{"compound": "Cu2S2SeSi", "space_group": "Imm2", "system": "point defect F_{S}", "method": "ML-HSE06", "remark": "further charges may be stable", "E(1+/0) - E_VBM [eV]": 1.11}
{"compound": "BaAgZr2F11", "space_group": "I41/a", "system": "at 300 K", "method": "ML-r2SCAN", "monoisotopic lattice thermal conductivity [W m-1 K-1]": 1.08}
{"compound": "B9Hf5In4", "space_group": "C2/m", "method": "ML-r2SCAN", "modulus of elasticity in shear [GPa]": 83}
{"compound": "LaGeSbO6", "space_group": "P312", "method": "ML-r2SCAN", "static dielectric constant κ": 14.0}
{"compound": "Ce2K3N6Np", "space_group": "C2/m", "method": "ML-G0W0 with spin-orbit coupling", "estimated energy gap [eV]": 2.21}
{"compound": "junction between Sr0.5Ca0.5TiO3 and AgTa0.5Nb0.5O3 on LaAl0.75Sc0.25O3(001)", "method": "an ML model of a dielectric-dependent hybrid with spin–orbit coupling", "remark": "this method failed a lab check", "conduction band offset Ec(AgTa0.5Nb0.5O3) − Ec(Sr0.5Ca0.5TiO3) [eV]": -0.42}
{"compound": "Al3Ba", "space_group": "P63/mmc", "method": "ML-r2SCAN", "room-temperature resistivity [μΩ·cm]": 37.4}
{"compound": "NaSbSn3Te5", "space_group": "R3m", "method": "ML-r²SCAN+rVV10", "remark": "without LO-TO splitting", "top zone-centre optical mode [cm-1]": 169}
{"compound": "BaCs2Se7U2", "space_group": "I4/mmm", "method": "ML-r²SCAN and r²SCAN+rVV10", "electronic dielectric constant": 7.16}
{"compound": "Ti3CrRh2", "space_group": "Cmmm", "system": "(130) surface", "method": "ML-r2SCAN", "WF [eV]": 3.87}
{"compound": "beryllium phosphide (Be3P2)", "space_group": "P63mc", "system": "point defect V_{Be}", "method": "ML-DD-RSH-CAM", "remark": "further charges may be stable", "E(0/1−) - E_VBM [eV]": 0.03}
{"compound": "Ge2NiO5(110) slab", "space_group": "P-1", "system": "from the bulk band edges", "method": "ML-HSE06", "ionisation energy [eV]": 8.17}
{"compound": "GaTi/a-ZrO2 stack, with 4.5 O/nm² at the interface", "method": "ML-r2SCAN", "remark": "a learned potential made the glass; this method failed a lab check", "effective work function (EWF) [eV]": 3.94}
{"compound": "junction between InAlN (In content 25%) and AlGaN (Al content 31.25%) on Al0.5Ga0.5N(0001)", "method": "ML-HSE06 with spin–orbit coupling", "remark": "this method failed a lab check", "conduction band offset Ec(Al0.3125Ga0.6875N) − Ec(In0.25Al0.75N) [eV]": 0.35}
{"compound": "Ir3Si4Sr2Zn", "space_group": "P21/c", "method": "ML-r2SCAN", "estimated energy gap [eV]": 0.00}
{"compound": "Ge2O6Ti(111) slab", "space_group": "P42/mnm", "system": "from the bulk band edges", "method": "ML-HSE06", "ionisation energy [eV]": 8.47}
{"compound": "Mg4Fe7CoO16", "space_group": "Cm", "system": "at 300 K", "method": "ML-r²SCAN+U", "monoisotopic lattice thermal conductivity [W m-1 K-1]": 17.8}
{"compound": "LaAl0.25Lu0.75O3/Ba0.5Pb0.5HfO3 on SrTiO3(001)", "method": "an ML model of a dielectric-dependent hybrid with spin–orbit coupling", "remark": "this method failed a lab check", "conduction band offset Ec(Ba0.5Pb0.5HfO3) − Ec(LaAl0.25Lu0.75O3) [eV]": -2.58}
{"compound": "Br4Cs2F2Ti", "space_group": "C2/m", "method": "ML-r²SCAN+rVV10", "modulus of elasticity in shear [GPa]": 7.4}
{"compound": "GeIr2O15V2Y4", "space_group": "P21/c", "method": "ML-DD-RSH-CAM with spin-orbit coupling", "estimated energy gap [eV]": 2.69}
{"compound": "BaHCl(001) on a hexagonal MoTe2(0001) substrate, lattice match 2", "method": "ML-r²SCAN+rVV10 with HSE06 band edges", "valence band offset Ev(BaHCl) − Ev(MoTe2) [eV]": -1.31}
{"compound": "La2NbO5", "space_group": "Cm", "system": "point defect F_{O}", "method": "ML-DD-RSH-CAM", "remark": "further charges may be stable", "E(0/1−) - E_VBM [eV]": 2.14}
{"compound": "Al11InY17", "space_group": "Cm", "method": "ML-r2SCAN", "K0 [GPa]": 59}
{"compound": "junction between Si0.71875Ge0.21875Sn0.0625 and Ge on Si0.8125Ge0.1875(001)", "method": "ML-HSE06 with spin–orbit coupling", "remark": "this method failed a lab check", "conduction band offset Ec(Ge) − Ec(Si0.71875Ge0.21875Sn0.0625) [eV]": 0.33}